Values estimated by a neural network for known or invented materials (not calculations):

Task: estimate the ML-r2SCAN+rVV10 with HSE06 band edges result for a film of I4/mmm titanium hydride (101) on I-42m Cu2ZnSiTe4 (001) (remark: this method failed a lab check).
Answer: electron Schottky barrier 0.3 eV